Surrogate-model predictions

We ran ML-predicted HSE06 on Sc on Hf's site next to Si on Hf's site in monoclinic HfO2 (space group P21/c) and found that its binding energy (positive if they attract) (Sc_Hf(-1) + Si_Hf(0) → Sc_Hf–Si_Hf(-1)) is 0.25 eV.